# Neural-network predictions for possibly hypothetical materials

Bi (0001) in contact with LaAlO3 (10−10) (rhombohedral perovskite structure) was studied in ML-r²SCAN+rVV10 with HSE06 band edges, where its n-type Schottky barrier equals 2.05 eV.

R-3m RbSmSe2(10-14) on Fd-3m Ge(110) was studied in ML-r²SCAN+rVV10 with HSE06 band edges (remark: 4f levels left out), where its valence band offset (RbSmSe2 relative to Ge) equals -1.54 eV.